- monoclinic Ni3GeS2O6 (Cc, No. 9): ML-r²SCAN+U+rVV10 electron band mass 3 m₀
- monoclinic Lu2PtGe (P21/m, No. 11): ML-r2SCAN meta-GGA estimated VBM–CBM gap 0.0 eV
- LaCoGe3 (I4mm): ML-r2SCAN meta-GGA bulk modulus B_0 104 GPa
- rhombohedral CsAg2AlF6 (R-3, No. 148): ML-r2SCAN meta-GGA shear modulus 12 GPa
- melt-quenched amorphous 35.1Ga2O3-64.9SiO2 (mol%): ML-r2SCAN meta-GGA (remark: a learned potential made the glass) ε_s 6.8
- YCu3O3 (P2/c): ML-r²SCAN, quasi-harmonic to first order average linear CTE at 300 K (r2SCAN) 7 10⁻⁶/K
- trigonal Zr3Ta6C8 (P-31m, No. 162), neutral point defect V_{C}, C-rich limit: ML-r2SCAN meta-GGA defect formation energy 1.3 eV
- triclinic Sr6Sb2O11 (P1, No. 1), (1 4 1) face: ML-r2SCAN meta-GGA γ_surf 1.0 J/m²
- monoclinic RhNbS4 (P21/m, No. 11): ML-GW (G₀W₀@r²SCAN) estimated VBM–CBM gap 0.6 eV
- orthorhombic Ag2SnTeS2 (Imm2, No. 44), point defect N_{Te}: ML-r²SCAN+rVV10 with HSE06 band edges (remark: further charges may be stable) (0/1−) CTL above the VBM 0.3 eV
- YRh5/Si(100) metal-semiconductor junction, with segregated Sc: ML-r²SCAN with HSE06 band edges (remark: this method failed a lab check) φ_Bn 0.5 eV
- monoclinic Li2MgSnSe4 (P21, No. 4): ML-HSE06+D3 formation energy per atom -1.0 eV/atom